Estimated by a model fitted to DFT

ML-r2SCAN+rVV10 run on ZnWO4(110)/tetragonal GeO2(100) stack finished: interface separation energy = 0.83 J m-2
ML-r2SCAN+rVV10 run on TaNi3(100)/CaSb2O6(10-11) stack (remark: this method failed a lab check: work of separation) finished: interface separation energy = 2.64 J m-2
ML-r2SCAN+rVV10 run on TiSi(210)/W2C(010) stack finished: interface separation energy = 4.26 J m-2
ML-r2SCAN+rVV10 run on Bi4Se3(0001)/rhombohedral Ga2O3(01-12) stack (remark: this method failed a lab check: work of separation) finished: interface separation energy = 0.51 J m-2